Machine-learning estimates, not calculations

| formula | space group | system | theory | remark | result |
|---|---|---|---|---|---|
| 3C-silicon carbide | #216 | potassium–titanium complex (K_i–Ti_C) | ML-predicted DFT-HSE06 | shallow levels aren't counted | E(2+/+) - E_VBM 0.45 eV |
| β-gallium oxide | - | gallium–scandium complex (Ga_i–Sc_Ga) | surrogate DFT-HSE06 | shallow levels aren't counted | E(3+/+) - E_VBM 3.64 eV |
| α-quartz silica | #154 | lithium–carbon complex (Li_i–C_O) | ML-predicted DFT-HSE06 | shallow levels aren't counted | E(3+/2+) - E_VBM 1.06 eV |
| baddeleyite (zirconia) | - | chromium–aluminum complex (Cr_i–Al_Zr) | ML-predicted DFT-HSE06 | shallow levels aren't counted | E(−/2−) - E_VBM 5.1 eV |
| zinc-blende GaP | F-43m | vacancy of P next to interstitial F | ML-estimated DFT-HSE06 | shallow levels aren't counted | E(0/2−) - E_VBM 1.64 eV |
| diamond cubic Si | Fd-3m | Pd on Si's site next to Pd on Si's site | surrogate DFT-HSE06 | shallow levels aren't counted | E(0/−) - E_VBM 0.88 eV |
| alpha-alumina | - | oxygen–vacancy complex (O_i–V_Al) | ML-predicted DFT-HSE06 | shallow levels aren't counted | E(−/2−) - E_VBM 2.41 eV |
| monoclinic hafnium oxide | - | calcium–calcium complex (Ca_Hf–Ca_Hf) | ML-DFT-HSE06 | shallow levels aren't counted | E(−/2−) - E_VBM 1.1 eV |
| 2H-tungsten disulfide | - | tantalum–tin complex (Ta_W–Sn_W) | ML-estimated DFT-HSE06 | shallow levels aren't counted | E(2−/3−) - E_VBM 1.07 eV |
| gallium nitride | - | vacancy–antimony complex (V_N–Sb_Ga) | ML-estimated DFT-HSE06 | shallow levels aren't counted | E(3+/2+) - E_VBM 1.58 eV |
| hafnon (hafnium silicate) | - | beryllium–vacancy complex (Be_i–V_O) | ML-predicted DFT-HSE06 | shallow levels aren't counted | E(0/−) - E_VBM 5.72 eV |
| molybdenite (molybdenum disulfide) | #194 | rhenium–barium complex (Re_Mo–Ba_Mo) | estimated DFT-HSE06 | shallow levels aren't counted | E(0/−) - E_VBM 0.41 eV |